a-Ge0.6Hf0.4O2/4H-SiC stack / ML-r2SCAN with hybrid band edges (remark: a learned potential made the glass; this method failed a lab check) / ΔEc (insulator relative to the semiconductor): 0.46 eV
amorphous Ti0.6Ta0.4O2.2 on 4H-SiC / ML-r2SCAN with hybrid band edges (remark: a learned potential made the glass; this method failed a lab check) / ΔEc (insulator relative to the semiconductor): -0.11 eV
a-La0.6P0.4O1.9/GaN stack / ML-r2SCAN with hybrid band edges (remark: a learned potential made the glass; this method failed a lab check) / ΔEc (insulator relative to the semiconductor): 3.01 eV
amorphous Sc0.6Sn0.4O1.7 on GaN / ML-r2SCAN with hybrid band edges (remark: a learned potential made the glass; this method failed a lab check) / ΔEc (insulator relative to the semiconductor): 0.29 eV
a-Ti0.6In0.4O1.8/4H-SiC stack / ML-r2SCAN with hybrid band edges (remark: a learned potential made the glass; this method failed a lab check) / ΔEc (insulator relative to the semiconductor): -0.53 eV
a-Y2O3/3C-SiC stack / ML-r2SCAN with hybrid band edges (remark: a learned potential made the glass; this method failed a lab check) / ΔEc (insulator relative to the semiconductor): 2.61 eV
a-Dy0.7Si0.3O1.2Ta0.3/4H-SiC stack / ML-r2SCAN with hybrid band edges (remark: a learned potential made the glass; this method failed a lab check; 4f levels left out) / ΔEc (insulator relative to the semiconductor): 0.45 eV
amorphous Ti0.7Mg0.3O1.7 on Si3Ge / ML-r2SCAN with hybrid band edges (remark: a learned potential made the glass; this method failed a lab check) / ΔEc (insulator relative to the semiconductor): 0.61 eV